Neural-network predictions for real and hypothetical materials (not first-principles results):

formula & theory & remark & work per unit area to separate the interface without relaxation [J m⁻²] \\
\hline
Ca3Ni on amorphous HfO2 & ML-r²SCAN & a learned potential made the glass & 2.71 \\
HfO2 with a Ti3Tc metal gate & ML-r²SCAN & a learned potential made the glass & 3.75 \\
crystalline ZrTi on amorphous SiO2 & ML-r²SCAN & a learned potential made the glass & 3.52 \\
HfO2 with a crystalline TiZr metal gate, with 2 O/nm² at the interface & ML-r²SCAN & a learned potential made the glass & 4.06 \\
HfO2 with a Re metal gate & ML-r²SCAN & a learned potential made the glass & 2.69 \\
PdPt on amorphous ZrO2 & ML-r²SCAN & a learned potential made the glass & 1.34 \\
Al2O3 with a crystalline Ta3WN4 metal gate & ML-r²SCAN & a learned potential made the glass & 1.09 \\
HfSiO4 with a Ta3Hf metal gate & ML-r²SCAN & a learned potential made the glass & 2.53 \\
HfO2 with an AlSb metal gate & ML-r²SCAN & a learned potential made the glass & 1.86 \\
ZrO2 with a Re3Mg metal gate & ML-r²SCAN & a learned potential made the glass & 2.60 \\
HfSiO4 with a HfMo metal gate & ML-r²SCAN & a learned potential made the glass & 2.69 \\
crystalline HfBiC2 on amorphous HfO2 with 7 O/nm² between them & ML-r²SCAN & a learned potential made the glass & 2.76 \\
HfO2 with an AlHf metal gate & ML-r²SCAN & a learned potential made the glass & 2.83 \\
ZrO2 with a crystalline VC metal gate, with 2 O/nm² at the interface & ML-r²SCAN & a learned potential made the glass & 3.28 \\
HfSiO4 with a Sn3Ti metal gate & ML-r²SCAN & a learned potential made the glass & 0.40 \\
crystalline Zn3Pt on amorphous ZrO2 with 2 O/nm² between them & ML-r²SCAN & a learned potential made the glass & 2.29 \\
SiO2 with a Be3Ta metal gate & ML-r²SCAN & a learned potential made the glass & 2.27 \\
SiO2 with a NiMo metal gate & ML-r²SCAN & a learned potential made the glass & 1.00 \\
Al2O3 with a Mo3Li metal gate & ML-r²SCAN & a learned potential made the glass & 2.18 \\
HfO2 with an AuCr metal gate & ML-r²SCAN & a learned potential made the glass & 1.64 \\
SiO2 with a crystalline CuIr metal gate & ML-r²SCAN & a learned potential made the glass & 0.53 \\
HfO2 with a Ni3Zr metal gate & ML-r²SCAN & a learned potential made the glass & 2.84 \\
SiO2 with an Al3Ba metal gate & ML-r²SCAN & a learned potential made the glass & 1.50 \\
NbIr on amorphous HfO2 & ML-r²SCAN & a learned potential made the glass & 3.29 \\